# ML estimates for known or invented materials

ML-HSE06 hybrid DFT run on lithium holmium sulfide (LiHoS2) (R-3m, No. 166) (remark: 4f levels left out) finished: estimated bandgap energy = 2.9 eV
ML-HSE06 hybrid DFT run on TlPbMnCl5 (C2/c) finished: estimated bandgap energy = 4.6 eV
ML-HSE06 hybrid DFT run on rubidium strontium tin oxide (Rb2SrSnO4) (I-4, No. 82) finished: estimated bandgap energy = 4.0 eV
ML-HSE06 hybrid DFT run on K2CdBr4 (C2/c) finished: estimated bandgap energy = 4.4 eV
ML-HSE06 hybrid DFT run on C26H26Br2CuN6O2S2 (P-1, No. 2) finished: estimated bandgap energy = 2.8 eV
ML-HSE06 hybrid DFT run on Be3TeSe2 (Imm2, No. 44) finished: estimated bandgap energy = 2.9 eV
ML-HSE06 with spin-orbit coupling run on ordered Hf0.5Zr0.5I4 (P-1, No. 2) finished: estimated bandgap energy = 2.3 eV
ML-HSE06 hybrid DFT run on Rb2RuBr4F2 (C2/m, No. 12) finished: estimated bandgap energy = 2.0 eV
ML-HSE06 hybrid DFT run on MnSiON (Pca2_1, No. 29) finished: estimated bandgap energy = 0.7 eV
ML-HSE06 hybrid DFT run on yttrium chromium copper selenide (Y2Cr30Cu3Se40) (Cmcm, No. 63) finished: estimated bandgap energy = 0.0 eV
ML-GW (G0W0 from r²SCAN) run on lithium gold selenide (LiAuSe) (Fddd, No. 70) finished: estimated bandgap energy = 2.4 eV
ML-G0W0 with spin-orbit coupling run on calcium aluminum tin nitride (CaAl2SnN4) (I-42m, No. 121) finished: estimated bandgap energy = 3.5 eV
ML-HSE06 hybrid DFT run on Na2CuMnScTe4 (R3m) finished: estimated bandgap energy = 1.2 eV
ML-HSE06 hybrid DFT run on Cs2Ba(SeO3)2 (R-3m, No. 166) finished: estimated bandgap energy = 5.8 eV
ML-HSE06 hybrid DFT run on LaYb4Bi3O12 (P-1) finished: estimated bandgap energy = 3.7 eV
ML-HSE06 hybrid DFT run on LuCrTeO6 (P2/m, No. 10) finished: estimated bandgap energy = 4.0 eV
ML-HSE06 hybrid DFT run on Mg5Cr2Fe5W3O20 (P4_1, No. 76) finished: estimated bandgap energy = 1.8 eV
ML-HSE06 hybrid DFT run on Ba7H12Cl2 (P-6) finished: estimated bandgap energy = 4.5 eV
ML-G0W0 with spin-orbit coupling run on tin silicide (SnSi5) (Imm2, No. 44) finished: estimated bandgap energy = 0.9 eV
ML-HSE06 hybrid DFT run on SrLa2Nb2WO12 (P2_1/c, No. 14) finished: estimated bandgap energy = 5.0 eV
ML-GW (G0W0 from r²SCAN) run on Rb3GdSi3P2O12 (Ima2, No. 46) finished: estimated bandgap energy = 6.9 eV
ML-HSE06 hybrid DFT run on yttrium thorium nitride (Y20Th9N32) (R32, No. 155) finished: estimated bandgap energy = 1.4 eV
ML-HSE06 hybrid DFT run on radium protactinium oxide (Ra2Pa2O7) (Imma, No. 74) finished: estimated bandgap energy = 4.7 eV
ML-HSE06 hybrid DFT run on Lu2PdZrS5 (Cmc21) finished: estimated bandgap energy = 0.4 eV
ML-HSE06 hybrid DFT run on strontium lead titanium oxide (Sr7PbTi8O24) (I-4m2, No. 119) finished: estimated bandgap energy = 3.2 eV
ML-GW (G0W0 from HSE06) run on tantalum tin iridium oxide (TaSn2IrO8) (I4_1md, No. 109) finished: estimated bandgap energy = 2.8 eV
ML-G0W0 with spin-orbit coupling run on Sr3GeTeSe9 (P-1, No. 2) finished: estimated bandgap energy = 2.0 eV
ML-HSE06 hybrid DFT run on NdCu3SnH6 (C2) (remark: 4f levels left out) finished: estimated bandgap energy = 0.9 eV
ML-HSE06 hybrid DFT run on Be5PoTe4 (I-4, No. 82) finished: estimated bandgap energy = 2.6 eV
ML-HSE06 hybrid DFT run on BiCu6Ge2S8 (R-3, No. 148) finished: estimated bandgap energy = 0.0 eV
ML-HSE06 hybrid DFT run on CuGaSi2As4 (I-4, No. 82) finished: estimated bandgap energy = 1.3 eV
ML-HSE06 hybrid DFT run on CdAlSbS (R3m, No. 160) finished: estimated bandgap energy = 0.9 eV